Predictions of a model fitted to DFT for real and hypothetical materials.

ML-r²SCAN run on MgIr2B2 [Fddd] finished: Debye temperature θD from the average phonon frequency = 634 K
ML-r²SCAN run on KTiN7 [P212121] finished: Debye temperature θD from the average phonon frequency = 1007 K
ML-r²SCAN run on BaBi2B2O7 [C2] finished: Debye temperature θD from the average phonon frequency = 830 K
ML-r²SCAN run on AgInSe2 [Pna21] finished: Debye temperature θD from the average phonon frequency = 232 K
ML-r²SCAN+U run on Tm2CoMnO6 [P21/c] finished: Debye temperature θD from the average phonon frequency = 669 K
ML-r²SCAN run on BaSr2Al27Ni6 [P1] finished: Debye temperature θD from the average phonon frequency = 431 K
ML-r²SCAN run on KBiGeO4 [Pnma] finished: Debye temperature θD from the average phonon frequency = 594 K
ML-r²SCAN run on KYGeO4 [Pnma] finished: Debye temperature θD from the average phonon frequency = 647 K
ML-r²SCAN+rVV10 run on TlAl4Sb5 [Imm2] finished: Debye temperature θD from the average phonon frequency = 336 K
ML-r²SCAN run on Pb4Cu(SeO4)2(OH)6 [P-1] finished: Debye temperature θD from the average phonon frequency = 1175 K
ML-r²SCAN+rVV10 run on KNdSiO4 [P21] finished: Debye temperature θD from the average phonon frequency = 735 K
ML-r²SCAN run on SrPbSiO5 [C2/c] finished: Debye temperature θD from the average phonon frequency = 733 K
ML-r²SCAN run on RhNiSn [F-43m] finished: Debye temperature θD from the average phonon frequency = 297 K
ML-r²SCAN+U+rVV10 run on boron trichloride [R-3] finished: Debye temperature θD from the average phonon frequency = 600 K
ML-r²SCAN+rVV10 run on NaLa5Se8 [I-4] finished: Debye temperature θD from the average phonon frequency = 233 K
ML-r²SCAN run on YVSeO6 [P-31c] finished: Debye temperature θD from the average phonon frequency = 723 K